Surrogate-model predictions

{"compound": "SiC", "space_group": "P63mc", "system": "As_i in the -1 charge state, 4H", "method": "ML-r2SCAN", "long-range migration barrier [eV]": 1.7}
{"compound": "α-quartz SiO2", "system": "P substituting O and migrating via a O vacancy [+1]", "method": "ML-estimated HSE06", "energy barrier for diffusion (excluding formation) [eV]": 4.01}
{"compound": "Si", "space_group": "Fd-3m", "system": "Hf_Si-V_Si pair [-2], diamond-cubic", "method": "surrogate r2SCAN", "diffusion barrier [eV]": 2.25}
{"compound": "LiTaO3", "space_group": "R3c", "system": "N migration by the interstitial mechanism, rhombohedral, charge +1", "method": "ML-r2SCAN", "long-range migration barrier [eV]": 1.17}
{"compound": "ZnTe", "space_group": "F-43m", "system": "migration of interstitial Hf, zinc-blende, charge +4", "method": "ML-predicted HSE06", "migration barrier [eV]": 1.72}
{"compound": "Y2O3", "system": "Te in interstitial configuration, q = +6, bixbyite", "method": "surrogate r2SCAN", "hopping barrier for long-range diffusion [eV]": 2.67}
{"compound": "zinc-blende AlAs", "system": "Cu interstitial in the 0 charge state", "method": "estimated r2SCAN", "migration barrier [eV]": 0.39}
{"compound": "diamond", "system": "-2 state of Cd on the C site paired with a C vacancy", "method": "ML-predicted HSE06", "hopping barrier for long-range diffusion [eV]": 9.46}